Properties predicted by machine learning for materials that may not exist.

ML-r2SCAN+U run on trigonal CrO6TeY (P-31c) finished: phonon free energy at 298 K = 53 meV/atom
ML-HSE06 run on Ag2InGaS4 (I-4), Si on Ga's site (remark: further charges may be stable) finished: (+1/0) thermodynamic transition level below the conduction band edge = 0.0 eV
ML-r2SCAN run on ScNiIn2 (Immm) finished: RMS Fermi velocity = 4.9 ×10⁵ m/s
ML-r2SCAN run on tetragonal Hf-Rh compound Hf5Rh3 (P4/mmm) finished: resistivity–mean free path product along the worst axis = 28 ×10⁻¹⁶ Ω m²